BaRb2P2O6 (No. 166) was studied in ML-r²SCAN, where its predicted energy band gap equals 5.22 eV.